# Output of a DFT surrogate for possibly hypothetical materials

Calculations on Tl₃Sn₂GeBi₃Te₁₅ (space group Cmc2₁) with ML-r²SCAN+rVV10 yield a bandgap calculated with spin–orbit coupling (SOC) of 0.20 eV.
With ML-r²SCAN, we obtain for NbSr6Pt2 (space group C2/m) a reflectance at 550 nm of 54.1 %.
Calculations on NaRaP (space group P-62m) with ML-r²SCAN+rVV10 and r²SCAN yield a largest piezoelectric shear constant d of 5.8 pC/N.
With ML-r²SCAN, we obtain for BaCrCoP2 (space group I-4m2) a Poisson's ratio ν of 0.223.
With ML-r²SCAN+U, we obtain for C₃H₁₁MnNO₈P₂ (space group P1̄) a bandgap pressure coefficient α_P of -10 meV/GPa.
With ML-r²SCAN, we obtain for Zr₇Te₁₂ (space group P4/mbm) an average interband dielectric loss factor ε″ over the 800–2500 nm band of 13.3.
Calculations on YTa₁₂V₂₀Sn₄ (space group R3̄m) with ML-r²SCAN (remark: probably metallic, and in good metals electrons carry most of the heat) yield a κ_ph,min of 0.85 W/mK.
Calculations on GaAs0.375P0.625/ZnSe on GaP(001) with ML-HSE06 with spin–orbit coupling yield an estimated band gap E_g of the second layer of 2.25 eV.
Calculations on AgGaP₂S₆ (space group C2) with ML-r²SCAN+rVV10 and r²SCAN yield a max. longitudinal piezo coefficient d of 1.9 pC/N.
With ML-r²SCAN+U, we obtain for Zn₁₅NiW₈O₃₂ (space group P1) (at 300 K) a cutoff frequency for 90% of the phonon heat transport of 151 1/cm.
With ML-r²SCAN, we obtain for LiGaSeS (space group I212121) a P-wave velocity V_P of 4.45 km/s.
With ML-r²SCAN shifted to the HSE06 gap, we obtain for Ba₂V₄W₃O₁₈ (space group C2/c) an optical birefringence at 589 nm of 0.49.
Calculations on NaLi₆BiO₆ (space group R3̄m) with ML-HSE yield a below-gap reflectance of 0.081.
Calculations on InSi32Sb11TeIr4 (space group P-6m2) with ML-r²SCAN yield a position of the reflectivity dip of 590 nm.
Calculations on PtNi3B2 (space group Imma) with ML-r²SCAN yield a reflectance at 650 nm of 55.3 %.
Calculations on KUCl₆ (space group C2) with ML-r²SCAN+U yield a VB1–VB2 splitting in the spin channel of the VBM of 0.758 eV.
Calculations on Tl₂CoNi₃O₁₀ (space group Cmmm) with ML-r²SCAN+U yield a logarithmic derivative of the magnetic moment with respect to volume of 1.34.
Calculations on La₂Rh₄GaGe₃ (space group P4̄m2) with ML-r²SCAN yield a volume-normalized absorption cross section of a small nanosphere in water (700–1350 nm) of 6.25 μm²/μm³.
With ML-r²SCAN shifted to the HSE06 gap, we obtain for CsCe4TaPdO12 (space group I-4m2) an estimated E_onset − E_g of 0.086 eV.
Calculations on YFe4P12 (space group Im-3) with ML-r²SCAN yield a reflectance at 550 nm of 46.7 %.
With ML-r²SCAN, we obtain for Al2Ge2O7 (space group P21/c) an electron effective mass along c of 0.42 m_e.
With ML-r²SCAN, we obtain for La₂ScP₃Pd₆ (space group Cccm) an Im ε_inter at ħω = 1.25 eV of 19.1.
With ML-r²SCAN+U, we obtain for Bi₂AlCrS₆ (space group R3) (at 300 K) a lattice thermal conductivity of 2.23 W/mK.
With ML-r²SCAN+U+rVV10 shifted to the HSE06 gap, we obtain for Tl₂MoBr₂Cl₄ (space group I4/mmm) a n(E ⊥ c) at 589 nm of 2.30.
With ML-r²SCAN+U, we obtain for ScMnRuO₆ (space group P312) a vibrational Helmholtz free energy at 600 K of -23 meV per atom.
With ML-r²SCAN, we obtain for BeNi₃TeS₃ (space group Amm2) a stabilisation energy of the hole polaron of 8.3 meV.
With ML-r²SCAN+rVV10 and HSE06, we obtain for C4Na8Cl2FeO2 (space group C2/c) a refractive index n of 1.74.
Calculations on Mg₂MoO₄ (space group Fd3̄m) with ML-r²SCAN yield an average ħω_LO of 75.5 meV.
Calculations on BaGd₂PdO₅ (space group P4/mbm) with ML-HSE yield a birefringence of 0.087.
With ML-r²SCAN, we obtain for Zr₂₂Te₆Pt₆C₅ (space group C2/m) a Debye temperature of 330 K.
Calculations on Rb3MgCo2F9 (space group P4/mmm) with ML-r²SCAN+U yield a volume of 14.0 A^3/atom.
With ML-r²SCAN with HSE06 band edges, we obtain for interstitial Y in Y2MoO6 (space group P212121) (in the growth that favours it most) (remark: further charges may be stable) a defect formation energy of the +2 charge state for E_F at the valence band edge of -2.97 eV.